crystal & space group & functional & unscreened plasma frequency [eV] \\
\hline
intermetallic BaIrGa$_3$ & Pm$\bar{3}$m & ML-r2SCAN & 2.29 \\
barium niobium vanadium oxide (BaNb$_3$VO$_6$) & P4mm & ML-r2SCAN & 2.34 \\